Estimated by a model fitted to DFT

## inverse perovskite Ti<sub>3</sub>AlN(110)/B1 NdS(100) junction
estimated r²SCAN+rVV10 results
work of separation per unit area: 2.41 J m⁻²

## Si<sub>3</sub>N<sub>4</sub>(10−10) (α-silicon nitride structure)–Bi(0001) interface
estimated r²SCAN+rVV10 results
remark: this method failed its lab check
interface separation energy: 0.66 J m⁻²

## OsB<sub>2</sub>(210) (ruthenium diboride type)–Ru(0001) interface
estimated r²SCAN+rVV10 results
remark: this method has passed no lab check, and failed one on pairs that react
interface separation energy: 4.26 J m⁻²

## cubic ThN(100)/face-centered cubic Pb(111) junction
estimated r²SCAN+rVV10 results
work of separation per unit area: 1.37 J m⁻²

## trigonal PtSe<sub>2</sub>(0001)/zircon-type ThSiO<sub>4</sub>(100) junction
estimated r²SCAN+rVV10 results
remark: this method failed a lab check: work of separation
work of separation per unit area: 0.47 J m⁻²

## P4/mmm PdHg(110) on Cmcm LaRh(010)
estimated r²SCAN+rVV10 results
work of separation per unit area: 2.05 J m⁻²

## bct In(110)/B2 LiTl(111) junction
estimated r²SCAN+rVV10 results
work of separation per unit area: 1.17 J m⁻²

## CsCl-type YbPd(111)/β-DyH<sub>2</sub>(111) junction
estimated r²SCAN+rVV10 results
work of separation per unit area: 1.7 J m⁻²

## cubic YB<sub>6</sub>(110)/orthorhombic BiInO<sub>3</sub>(100) junction
estimated r²SCAN+rVV10 results
remark: this method failed a lab check: work of separation
work of separation per unit area: 2.41 J m⁻²

## TaN(10-10) [P-6m2]/CaCu5-type YCo<sub>5</sub>(0001) junction
estimated r²SCAN+rVV10 results
work of separation per unit area: 3.06 J m⁻²

## Pm-3m PrHg(110) on Pmmn Cu3Sn(100)
estimated r²SCAN+rVV10 results
work of separation per unit area: 2.01 J m⁻²

## Sb(0001) on MoO2(100) (tugarinovite structure)
estimated r²SCAN+rVV10 results
remark: this method has passed no lab check, and failed one on pairs that react
interface separation energy: 0.52 J m⁻²